Rough figures, taken from calculations and perturbed at random.

In the approximate r2SCAN (VASP, relaxed, k points: 6) description of the Si<sub>0.5</sub>Ge<sub>0.5</sub>/amorphous Ti<sub>0.33</sub>(Si,Ge)0.67 interface (sample 4) with B in place of Si at site 1 of layer 5 (neighboring atoms: 1 Ge and 3 Si), the energy change on segregation from the bulk is about -0.09 eV.
The approximate r2SCAN (Ansatz, on VASP's structure) value of the energy change on segregation from the bulk for sample 3 of the contact of amorphous Ti<sub>0.33</sub>Si<sub>0.67</sub> on silicon with Si replaced by As at plane 4, site 1 (4 Si neighbours) is about -0.5 eV.
Approximate r2SCAN (VASP, relaxed) predicts the energy change on segregation from the bulk for the carbon impurity in an open-volume site of an amorphous Ti<sub>0.50</sub>Si<sub>0.50</sub> contact film on silicon (site 2, empty coordination shell, sample 8) to be about 0.04 eV.
We consider As replacing Ge at site 2 of an amorphous Ti<sub>0.62</sub>(Si,Ge)0.38 film in contact with Si<sub>0.5</sub>Ge<sub>0.5</sub> (sample 2, coordination: 4 Ti, 1 Ge, 1 Si), for which the approximate HSE06 with spin–orbit coupling energy change on segregation from the bulk is about -1.49 eV.
Based on approximate HSE06 with spin–orbit coupling, the energy change on segregation from the bulk for Sn in a void of the film (site 1, with 7 Si as neighbours) at a contact of amorphous Mo0.33Si0.67 on Si, sample 3 is estimated at 0.12 eV.
We consider P for Si in plane 3 (site 1, with 1 Ge and 3 Si as neighbours) at a contact of amorphous Ti0.50(Si,Ge)0.50 on Si0.5Ge0.5, wide sample 10, for which the approximate r2SCAN (VASP, unrelaxed, k points: 3) energy change on segregation from the bulk is about -0.7 eV.
Our approximate r2SCAN (VASP, unrelaxed) estimate of the energy change on segregation from the bulk for Sb for Si in the film (site 1, with 4 Ti and 3 Ge as neighbours) at a contact of amorphous Ti0.62(Si,Ge)0.38 on Si0.5Ge0.5, sample 3 is -0.80 eV.
Checked the approximate r2SCAN (VASP, relaxed) energy change on segregation from the bulk for sample 14 of the contact of amorphous Ti<sub>0.50</sub>Si<sub>0.50</sub> on silicon with Si replaced by As at plane 4, site 4 (4 Si neighbours) and got -0.10 eV.
Approximate HSE06 with spin–orbit coupling | In-doped a-Ti<sub>0.50</sub>Si<sub>0.50</sub>/Si contact sample 15 (dopant on Si site 4, layer 2, coordination: 1 Ti + 4 Si) | energy change on segregation from the bulk | -1.67 eV
Next is the C-doped a-Ti<sub>0.62</sub>(Si,Ge)0.38/Si<sub>0.5</sub>Ge<sub>0.5</sub> contact (sample 1, dopant on Ge site 3 in plane 3, with 2 Ge and 2 Si neighbors), where approximate HSE06 with spin–orbit coupling puts the energy change on segregation from the bulk at 0.06 eV.
If approximate r2SCAN (VASP, unrelaxed) is used for sample 1 of the contact of amorphous Ti<sub>0.50</sub>Si<sub>0.50</sub> on silicon with Si replaced by B at plane 4, site 1 (4 Si neighbours), the resulting energy change on segregation from the bulk is about -0.8 eV.
For P for Si in plane 2 (site 1, with 4 Si as neighbours) at a contact of amorphous Ti0.50(Si,Ge)0.50 on Si0.5Ge0.5, sample 3, the approximate r2SCAN (Ansatz, on VASP's structure) energy change on segregation from the bulk is -1.0 eV.
As for P-doped a-Ti<sub>0.50</sub>Si<sub>0.50</sub>/Si contact sample 17 (dopant on Si site 4, layer 2, coordination: 3 Ti + 3 Si), the energy change on segregation from the bulk with approximate r2SCAN (VASP, relaxed) comes out at -0.5 eV.
Approximate r2SCAN (VASP, unrelaxed, k points: 4, spin orbit: False) | Sn for Si in plane 1 (site 2, with 3 Hf and 3 Si as neighbours) at a contact of amorphous Hf0.50Si0.50 on Si, sample 3 | energy change on segregation from the bulk | 0.51 eV
For As for Si in plane 1 (site 1, with 1 Mo and 4 Si as neighbours) at a contact of amorphous Mo0.33Si0.67 on Si, sample 1, we find the approximate r2SCAN (VASP, relaxed) energy change on segregation from the bulk to be -0.1 eV.
For gallium incorporated in the film on the germanium site surrounded by 8 titanium and 1 germanium atoms (site 11) in sample 1 of germanium contacted with amorphous Ti<sub>0.50</sub>Ge<sub>0.50</sub>, we find the approximate HSE06 with spin–orbit coupling energy change on segregation from the bulk to be about 0.2 eV.
Our approximate HSE06 (VASP, unrelaxed) estimate of the energy change on segregation from the bulk for S for Ge in the film (site 3, with 4 Ti and 3 Si as neighbours) at a contact of amorphous Ti0.50(Si,Ge)0.50 on Si0.5Ge0.5, wide sample 3 is about -1.5 eV.
Question: For the P-doped a-Ti<sub>0.50</sub>(Si,Ge)0.50/Si<sub>0.5</sub>Ge<sub>0.5</sub> interface (sample 17, dopant on Si site 3 of the film, next to 3 Ti, 1 Ge and 2 Si), what is the energy change on segregation from the bulk in approximate r2SCAN (VASP, relaxed, cutoff ev: 420, datasets: semicore)? Answer: about -0.83 eV.
